A fitted model's guesses for possibly hypothetical materials (not first-principles results):

ML-r2SCAN+rVV10 run on tetragonal Bi2O2Se(103) covered by tetragonal SnO2(100) (remark: this method failed a lab check) finished: work of separation = 0.92 J m⁻²
ML-r2SCAN+rVV10 run on orthorhombic NiSi(001) covered by tetragonal HgCdTe2(001) [zincblende (100)] (remark: this method failed a lab check) finished: work of separation = 1.07 J m⁻²
ML-r2SCAN+rVV10 run on Ia-3 Gd2O3(110) on P2/c YTaO4(010) (remark: this method failed a lab check) finished: work of separation = 1.36 J m⁻²
ML-r2SCAN+rVV10 run on orthorhombic BaSiO3(001) covered by tetragonal Cu2ZnGeSe4(001) (remark: this method failed a lab check) finished: work of separation = 0.60 J m⁻²
ML-r2SCAN+rVV10 run on hexagonal WC(10-11) covered by tetragonal CdZnTe2(100) [zincblende (110)] (remark: this method failed a lab check) finished: work of separation = 1.78 J m⁻²
ML-r2SCAN+rVV10 run on orthorhombic La2TiO5(010) covered by cubic LaS(100) (remark: this method failed a lab check) finished: work of separation = 1.03 J m⁻²
ML-r2SCAN+rVV10 run on P63/mmc Pt2B(10-10) on R-3m CuAlO2(01-12) (remark: this method failed a lab check) finished: work of separation = 1.38 J m⁻²
ML-r2SCAN+rVV10 run on orthorhombic Ag2O3(010) covered by orthorhombic K2PtS2(001) (remark: this method failed a lab check) finished: work of separation = 1.78 J m⁻²
ML-r2SCAN+rVV10 run on cubic GaP(110) covered by rhombohedral NaHF2(11-20) (remark: this method failed a lab check) finished: work of separation = 0.53 J m⁻²
ML-r2SCAN+rVV10 run on monoclinic HfZrO4(102) [ferroelectric hafnia (210)] covered by cubic LaNi2(111) (remark: this method failed a lab check) finished: work of separation = 1.97 J m⁻²
ML-r2SCAN+rVV10 run on orthorhombic YFeO3(100) covered by cubic ZnS(110) (remark: this method failed a lab check) finished: work of separation = 1.20 J m⁻²
ML-r2SCAN+rVV10 run on orthorhombic BaTiO3(100) covered by tetragonal TiAl(101) (remark: this method failed a lab check) finished: work of separation = 2.35 J m⁻²
ML-r2SCAN+rVV10 run on Fm-3m NaBr(110) on I41/amd YVO4(100) (remark: this method failed a lab check) finished: work of separation = 0.64 J m⁻²
ML-r2SCAN+rVV10 run on orthorhombic Na2PtO2(001) covered by hexagonal Pt2B(0001), coincidence cell 2 (remark: this method failed a lab check) finished: work of separation = 0.95 J m⁻²
ML-r2SCAN+rVV10 run on tetragonal Ba3In2O6(001) covered by monoclinic HfO2(10-1) (remark: this method failed a lab check) finished: work of separation = 1.68 J m⁻²
ML-r2SCAN+rVV10 run on cubic KHgF3(100) covered by cubic RbCaF3(100), coincidence cell 2 (remark: this method failed a lab check) finished: work of separation = 1.01 J m⁻²